# Properties predicted by machine learning for possibly hypothetical materials

We ran ML-HSE on Rb7Li5O6 (Amm2) and found that its estimated min. direct gap is 3.22 eV. We ran ML-HSE on Li5InSe4 (Pmmn) and found that its estimated min. direct gap is 3.08 eV. When C10H11N3O4 (P-1) is calculated with ML-r2SCAN+rVV10, the estimated min. direct gap is 2.28 eV. When C22H32CdN12O10 (P-1) is calculated with ML-HSE, the estimated min. direct gap is 4.24 eV. We ran ML-HSE on Y2PtSe4 (P4_2/n) and found that its estimated min. direct gap is 1.64 eV. When LiLuMnO3 (Cmcm) is calculated with ML-HSE, the estimated min. direct gap is 2.98 eV. We ran ML-HSE on KHgP3O9 (P2_12_12_1) and found that its estimated min. direct gap is 5.03 eV. We ran ML-r2SCAN+rVV10 on In2ScAsTe3 (Cm) and found that its estimated min. direct gap is 0.57 eV.